Estimates, from a fitted model

# ML-estimated point of fusion [K]; ML-estimated θ_D [K]; ML-estimated thermal conductivity [W/(m K)]; ML-estimated formation enthalpy per atom [eV/at.]; ML-estimated shear modulus [GPa]
Br6Nd, 499 120 0.56 -1.27 5.4
CaCdF4 (calcium cadmium fluoride), 1397 377 2.75 -3.32 34.0
CoGeNi, 1244 374 12.7 -0.24 64
K6Sn3CCl19, 663 168 0.69 -1.53 6.1
Sr2PrBr7 (strontium praseodymium bromide), 974 171 0.484 -2.40 12.5
Pt23H12F3ClO6I4, 917 176 6.5 -0.36 24.0
LuHC2, 1640 375 20.1 -0.37 55
Gd3NbO7 (gadolinium niobium oxide) (space group Pnma), 2288 419 1.04 -3.58 73
IF, 352 138 1.21 -0.87 7.2
Ca0.5Ba1.5MnSi2O7, 1654 421 1.73 -3.15 40.1
PdC (palladium carbide), 1426 352 26.4 0.23 60
intermetallic Bi0.13Pb0.87, 539 99.7 13.5 -0.03 9.9
Rb6LaGa6Cl27, 614 159 0.62 -1.86 5.9
Gd0.97Y0.03O0.96 (space group Fm-3m), 2758 364 13.0 -3.13 80
Ga2CuGeS6, 1162 302 2.05 -0.72 26.1
intermetallic YbPd2, 1665 213 20.4 -0.84 39.0
TiGe (titanium germanide), 1821 473 7.8 -0.68 77
ZrI4 (zirconium iodide), 707 113 0.75 -1.01 6.7
Cs3YbBr6 (cesium ytterbium bromide), 993 117 0.64 -2.14 6.6
I11Ge10, 560 147 0.97 -0.20 9.2
intermetallic Al5Fe, 1148 500 11.9 -0.21 59
intermetallic Tm26Mn8Ga9, 1352 233 1.48 -0.41 38.4
Sb2Cu (space group Pnma), 751 240 23.8 -0.03 31.7
Rb4Cr2H2PtO8, 1149 273 1.47 -1.73 22.6
intermetallic Cr3Ni, 1655 522 8.7 0.04 100
Nb4P3 (niobium phosphide), 2230 457 14.6 -0.91 101
AuCl4 (gold chloride), 361 131 1.45 -0.31 6.2
KCu2Cl3 (potassium copper chloride), 546 178 0.423 -1.22 8.5
Mn2BiF7, 1070 316 1.14 -2.68 28.3
CsTb2Cu3S5 (cesium terbium copper sulfide), 1462 268 0.80 -1.44 30.7
PbCd3Al2N6O22, 748 273 1.27 -0.95 15.3
Li2GeS3, 1013 335 4.23 -1.04 17.1